Machine-learning estimates, not calculations

Calculations on Fd-3m YNi2(110) on C2/m Nb2Se(001) with surrogate r2SCAN+rVV10 yield an interface separation energy of 2.48 J/m^2.
Calculations on Ce(001) on AlN(11−20) (wurtzite type) with surrogate r2SCAN+rVV10 (remark: this method failed its lab check) yield a work of interfacial separation per unit area of 2.17 J/m^2.
With surrogate r2SCAN+rVV10, we obtain for cubic Na₂Se(111) with a tetragonal Sn(110) overlayer (remark: this method failed a lab check: work of separation) an interface separation energy of 0.38 J/m^2.
Calculations on orthorhombic YGe(001) with a bcc Mo(100) overlayer with surrogate r2SCAN+rVV10 yield an interface separation energy of 3.25 J/m^2.
Calculations on orthorhombic LaGaO₃(001) with a cubic LaRu₂(110) overlayer with surrogate r2SCAN+rVV10 (remark: this method failed a lab check: work of separation) yield an interface separation energy of 2.22 J/m^2.
With surrogate r2SCAN+rVV10, we obtain for Fm-3m Pt(111) on P213 ZrOS(100) (remark: this method failed a lab check: work of separation) an interface separation energy of 2.04 J/m^2.
Calculations on P-3m1 SrZn2As2(0001) on Pnma ThS2(001) with surrogate r2SCAN+rVV10 yield an interface separation energy of 1.14 J/m^2.
With surrogate r2SCAN+rVV10, we obtain for palmierite-type Ba₃V₂O₈(0001) with an antifluorite Na₂Te(111) overlayer an interface separation energy of 0.62 J/m^2.
With surrogate r2SCAN+rVV10, we obtain for orthorhombic FeB(001) with a hexagonal Re(10-10) overlayer an interface separation energy of 4.12 J/m^2.
Calculations on rhombohedral NiCl₂(0001) with an AlB2-type YSi₂(11-20) overlayer with surrogate r2SCAN+rVV10 (remark: this method failed a lab check: work of separation) yield an interface separation energy of 0.33 J/m^2.
With surrogate r2SCAN+rVV10, we obtain for Be(0001) on TiN(110) (rock salt type) (remark: this method has passed no lab check, and failed one on pairs that react) a work of interfacial separation per unit area of 2.86 J/m^2.
With surrogate r2SCAN+rVV10, we obtain for hexagonal ZnO(0001)B with a tetragonal CdZnTe₂(100) [zincblende (110)] overlayer an interface separation energy of 0.88 J/m^2.
With surrogate r2SCAN+rVV10, we obtain for cubic TiRu(111) with a hexagonal AuSn(0001) overlayer an interface separation energy of 3.95 J/m^2.
With surrogate r2SCAN+rVV10, we obtain for tetragonal TiAl₃(112) with a cubic Ir(110) overlayer an interface separation energy of 5.13 J/m^2.
Calculations on tetragonal Cr₅B₃(101) with a rhombohedral SrSn₂As₂(0001) overlayer with surrogate r2SCAN+rVV10 yield an interface separation energy of 1.67 J/m^2.
Calculations on α-Al(111) with a cubic YH₂(110) overlayer with surrogate r2SCAN+rVV10 yield an interface separation energy of 1.52 J/m^2.
Calculations on I41/amd GdVO4(110) on Pnma YAlO3(110) with surrogate r2SCAN+rVV10 yield an interface separation energy of 1.63 J/m^2.
With surrogate r2SCAN+rVV10, we obtain for orthorhombic SrZnO₂(001) with a cubic V₃Sb(111) overlayer (remark: this method failed a lab check: work of separation) an interface separation energy of 2.55 J/m^2.
With surrogate r2SCAN+rVV10, we obtain for fluorite-type PtIn₂(110) with a cubic Cu₃Au(111) overlayer an interface separation energy of 2.28 J/m^2.
Calculations on cubic YB₆(111) with a hexagonal Zr₃Al₃C₅(0001) overlayer with surrogate r2SCAN+rVV10 yield an interface separation energy of 2.15 J/m^2.
With surrogate r2SCAN+rVV10, we obtain for tetragonal BaZrN₂(001) with an orthorhombic RbO(001) overlayer an interface separation energy of 0.38 J/m^2.
With surrogate r2SCAN+rVV10, we obtain for D022 NbGa₃(001) with a trigonal PtSe₂(0001) overlayer an interface separation energy of 1.18 J/m^2.
Calculations on tetragonal ZnP₂(001) with a tetragonal Ba₄As₂O(001) overlayer with surrogate r2SCAN+rVV10 yield an interface separation energy of 1.05 J/m^2.
Calculations on bcc Li(100) with a perovskite Ti₃AlN(110) overlayer with surrogate r2SCAN+rVV10 yield an interface separation energy of 2.11 J/m^2.